A fitted model's guesses for known or invented materials.

We ran ML-r²SCAN on IrAg₂Zn₄ZrHf₅ in P4/mmm and found that its rms Fermi velocity ⟨v_F²⟩^(1/2) is 3.34 ×10⁵ m/s. We ran ML-r²SCAN+rVV10 on manganese zinc sulfide (MnZnS₃) in Pnma and found that its rms Fermi velocity ⟨v_F²⟩^(1/2) is 1.82 ×10⁵ m/s. We ran ML-r²SCAN on SbLaSc in Pnma and found that its rms Fermi velocity ⟨v_F²⟩^(1/2) is 2.22 ×10⁵ m/s. When V5Mo4Os in F-43m is calculated with ML-r²SCAN, the rms Fermi velocity ⟨v_F²⟩^(1/2) is 6.18 ×10⁵ m/s. We ran ML-r²SCAN on Y9Zn3SiPd6Pt4 in P4/mmm and found that its rms Fermi velocity ⟨v_F²⟩^(1/2) is 4.32 ×10⁵ m/s. We ran ML-r²SCAN on alpha-elemental uranium and found that its rms Fermi velocity ⟨v_F²⟩^(1/2) is 3.44 ×10⁵ m/s. We ran ML-r²SCAN on intermetallic BaIn₂Sn in P2₁/m and found that its rms Fermi velocity ⟨v_F²⟩^(1/2) is 5.75 ×10⁵ m/s. When barium copper chromium sulfide (Ba₂CuCrS₅) in Cmc2₁ is calculated with ML-r²SCAN, the rms Fermi velocity ⟨v_F²⟩^(1/2) is 1.65 ×10⁵ m/s. We ran ML-r²SCAN on platinum gold antimonide (PtAuSb₄) in I4/mmm and found that its rms Fermi velocity ⟨v_F²⟩^(1/2) is 7.44 ×10⁵ m/s. We ran ML-r²SCAN on intermetallic Ba₂FeZn₂ in C2/m and found that its rms Fermi velocity ⟨v_F²⟩^(1/2) is 2.30 ×10⁵ m/s. When TiCoGe3 in I4mm is calculated with ML-r²SCAN, the rms Fermi velocity ⟨v_F²⟩^(1/2) is 4.14 ×10⁵ m/s. When intermetallic Mg₆Nb₂Ag₃Pt₁₂ in P4/m is calculated with ML-r²SCAN, the rms Fermi velocity ⟨v_F²⟩^(1/2) is 5.21 ×10⁵ m/s. When intermetallic Rh₄PtAg in P4/mmm is calculated with ML-r²SCAN, the rms Fermi velocity ⟨v_F²⟩^(1/2) is 3.79 ×10⁵ m/s. We ran ML-r²SCAN on FeAl₂Mg₅La₆Si₂ in Cmme and found that its rms Fermi velocity ⟨v_F²⟩^(1/2) is 2.25 ×10⁵ m/s. When Ge₂Sb₃AsPN₂ in Cm is calculated with ML-r²SCAN+rVV10, the rms Fermi velocity ⟨v_F²⟩^(1/2) is 7.22 ×10⁵ m/s. We ran ML-r²SCAN on Th2FeIrSi4 in Amm2 and found that its rms Fermi velocity ⟨v_F²⟩^(1/2) is 2.62 ×10⁵ m/s. We ran ML-r²SCAN on Sc2PPb6 in Cmmm and found that its rms Fermi velocity ⟨v_F²⟩^(1/2) is 6.93 ×10⁵ m/s. When intermetallic La₄Ti₈Ni₉Rh₃ in P6/mmm is calculated with ML-r²SCAN, the rms Fermi velocity ⟨v_F²⟩^(1/2) is 2.09 ×10⁵ m/s. We ran ML-r²SCAN on intermetallic Sr₃Pt₈In in R3m and found that its rms Fermi velocity ⟨v_F²⟩^(1/2) is 4.73 ×10⁵ m/s. We ran ML-r²SCAN on titanium indium carbide (Ti₉In₄C₆) in R3̄m and found that its rms Fermi velocity ⟨v_F²⟩^(1/2) is 4.32 ×10⁵ m/s. We ran ML-r²SCAN on intermetallic YHf₉Cu₈Ir₂ in P4/mmm and found that its rms Fermi velocity ⟨v_F²⟩^(1/2) is 3.25 ×10⁵ m/s. When intermetallic V₆ZnMo₂Ir₃ in Fmmm is calculated with ML-r²SCAN, the rms Fermi velocity ⟨v_F²⟩^(1/2) is 2.72 ×10⁵ m/s. We ran ML-r²SCAN on CaIrMn6 in P4/mmm and found that its rms Fermi velocity ⟨v_F²⟩^(1/2) is 3.08 ×10⁵ m/s. When zirconium aluminum arsenide (Zr₄AlAs) in I422 is calculated with ML-r²SCAN, the rms Fermi velocity ⟨v_F²⟩^(1/2) is 3.77 ×10⁵ m/s.